At the ML-BEEF-vdW, on RPBE's structures level, the (10-12) surface of RuFe2 (P63/mmc) shows an adsorption energy of O by BEEF-vdW of -0.94 eV.
According to ML-r²SCAN, the (001) surface of ThCoBC (P4/nmm) has an adsorption energy of H by r2SCAN of -0.42 eV.
At the ML-r²SCAN level, the (10-10) facet of MgO (P6$_3$mc, hexagonal) shows an adsorption energy of NH2 by r2SCAN of 0.47 eV.
According to an ML model of the study of adsorption in HSE06+D4 (starting from r2SCAN+rVV10's structures), the (311) facet of GaSb (F-43m, cubic) has an adsorption energy of S by HSE06+D4 of -0.46 eV.
At the ML model of the study of adsorption in HSE06 (starting from r2SCAN's structures) level, the (0001) facet of Ir$_{11}$Ni$_2$FeMn$_6$ (R-3, rhombohedral) shows an adsorption energy of H by HSE06 of -0.71 eV.
At the ML-RPBE level, the (110) facet of Al$_5$PtFe$_9$Te$_2$ (I4mm, tetragonal) shows an adsorption energy of H by RPBE of -0.35 eV.
According to ML-r²SCAN, the (111) facet of Lu$_2$H$_3$ (P4$_2$/mcm, tetragonal) has an adsorption energy of OOH by r2SCAN of 1.65 eV.
At the ML-RPBE level, the (001) facet of Hf$_2$AcN$_3$ (Immm, orthorhombic) shows an adsorption energy of O by RPBE of -2.33 eV.
At the ML-RPBE level, the (101) surface of YO6 (P4/nbm) shows an adsorption energy of OOH by RPBE of 4.14 eV.
According to ML-RPBE, the (0001) surface of LaY3 (P-6m2) has an adsorption energy of H by RPBE of -0.89 eV.
At the ML-r²SCAN level, the (201) facet of Mg$_3$Co$_5$ (Pbam, orthorhombic) shows an adsorption energy of S by r2SCAN of -2.63 eV.
At the ML-BEEF-vdW, on RPBE's structures level, the (100) facet of Ir$_6$InZrMg$_7$Ba$_2$ (C2/m, monoclinic) shows an adsorption energy of H by BEEF-vdW of -0.60 eV.
According to an ML model of the study of adsorption in HSE06 (starting from r2SCAN+rVV10's structures), the (01-12) facet of O$_{15}$AlSn$_4$ (P3m1, trigonal) has an adsorption energy of CO by HSE06 of -1.08 eV.
At the ML-RPBE level, the (100) facet of Y$_6$ThSi$_7$TcNi$_2$ (C2, monoclinic) shows an adsorption energy of CO by RPBE of -1.66 eV.
According to ML-r²SCAN, the (0001) facet of Pd$_6$Fe$_2$Ti (P6$_2$22, hexagonal) has an adsorption energy of O by r2SCAN of -0.47 eV.
At the ML-r²SCAN level, the (130) facet of Ni$_6$Sr$_3$Sb$_4$As$_2$ (Immm, orthorhombic) shows an adsorption energy of F by r2SCAN of -1.58 eV.
At the ML-BEEF-vdW, on RPBE's structures level, the (001) facet of Co$_8$C$_4$Se$_3$ (C2/m, monoclinic) shows an adsorption energy of H by BEEF-vdW of 0.02 eV.
At the ML-RPBE level, the (001) surface of NaCrO(AsO4) (C2/c) shows an adsorption energy of O by RPBE of 2.75 eV.
According to an ML model of the study of adsorption in HSE06 (starting from r2SCAN+rVV10's structures), the (110) facet of CaSr$_7$O$_8$ (Fm-3m, cubic) has an adsorption energy of CO by HSE06 of -0.97 eV.
According to an ML model of the study of adsorption in HSE06 (starting from r2SCAN+rVV10's structures), the (210) surface of Sc2Ta (Pnma) has an adsorption energy of S by HSE06 of -3.83 eV.
According to an ML model of the study of adsorption in HSE06+D4 (starting from r2SCAN's structures), the (010) facet of Ti$_5$Si$_2$S$_2$ (Cmce, orthorhombic) has an adsorption energy of CO by HSE06+D4 of -2.41 eV.
According to an ML model of the study of adsorption in HSE06 (starting from r2SCAN+rVV10's structures), the (011) surface of GdRu2Ni2B (Cmm2) has an adsorption energy of COOH by HSE06 of -2.26 eV.
At the ML-r²SCAN level, the (130) facet of Pt$_4$Pd$_3$Co (I4/m, tetragonal) shows an adsorption energy of H by r2SCAN of -0.60 eV.
According to ML-r²SCAN, the (100) facet of ScCu (Pm-3m, cubic) has an adsorption energy of S by r2SCAN of -3.86 eV.
At the ML model of the study of adsorption in HSE06 (starting from r2SCAN's structures) level, the (20-1) facet of MnNi$_3$Te$_8$ (C2/m, monoclinic) shows an adsorption energy of Cl by HSE06 of 0.21 eV.
At the ML-RPBE level, the (0001) surface of Zr (P63/mmc) shows an adsorption energy of OH by RPBE of -2.19 eV.
According to ML-RPBE, the (20-1) surface of Sr3LiZn3 (C2/m) has an adsorption energy of H by RPBE of -0.38 eV.
At the ML model of the study of adsorption in HSE06 (starting from r2SCAN's structures) level, the (0001) surface of AgAu3Si4P4 (P63mc) shows an adsorption energy of H by HSE06 of 0.08 eV.
At the ML model of the study of adsorption in HSE06+D4 (starting from r2SCAN's structures) level, the (211) facet of Ir$_2$B (I4/mcm, tetragonal) shows an adsorption energy of C by HSE06+D4 of 1.64 eV.
At the ML model of the study of adsorption in HSE06+D4 (starting from r2SCAN's structures) level, the (11-20) facet of Ti$_{12}$NaB$_6$Te$_6$O$_6$ (P-62m, hexagonal) shows an adsorption energy of O by HSE06+D4 of -1.77 eV.
According to ML-RPBE, the (110) facet of Y$_3$AlSb$_2$Ir$_9$ (I4/mmm, tetragonal) has an adsorption energy of CO by RPBE of -2.06 eV.
At the ML-RPBE level, the (101) facet of Pt$_3$Ca$_3$Ge (C2/m, monoclinic) shows an adsorption energy of H by RPBE of -0.38 eV.